However they are worded, all statements below give machine-learned estimates of the named method's results, not calculations or measurements. Some random noise has been added.

The predicted defect-pair binding energy (all species neutral, positive for attraction) for silicon containing the Sc_i defect and Ru at a site normally held by Si as nearest neighbours, using surrogate HSE06, is about 1.9 eV.
Method: surrogate HSE06; property: trap binding energy (last interstitial only, all species neutral, positive if trapped); structure: the complex formed when the Cl_i defect joins a vacancy decorated with one C on adjacent substitutional sites in Si (Fd-3m); value: about 4.62 eV.
The stepwise interstitial binding energy obtained with surrogate HSE06 for F at an interstitial site held at the Sb2V complex in silicon (remark: all defects neutral) is 2.2 eV.
The table lists the surrogate HSE06 neutral complex binding energy for a pair of adjacent defects in Ge comprising the Cl_i defect and substitutional Co on the Ge site as about 1.0 eV.
System: the nearest-neighbour pair of a single Be atom replacing Si and the O_Ge substitutional defect in SiGe, ordered as zinc blende (the real alloy is random); functional: surrogate HSE06; neutral-state binding energy: 1.52 eV.
The entry for a single Ba atom replacing Si with La at a site normally held by Ge as its nearest neighbour in SiGe (F-43m) records the surrogate HSE06 pair binding energy (energy of the isolated neutral defects minus that of the neutral pair) as 2.26 eV.
For the interstitial-to-cluster binding energy for the complex formed when an extra Ru atom between lattice sites joins a vacancy with one N on neighbouring lattice sites in Si (remark: all defects neutral), the surrogate HSE06 value is 4.1 eV.
System: a single Sc atom replacing Ge immediately neighbouring interstitial S in SiGe; functional: surrogate HSE06; neutral binding energy (referenced to the two isolated neutral defects, positive if pairing is favoured): 2.5 eV.
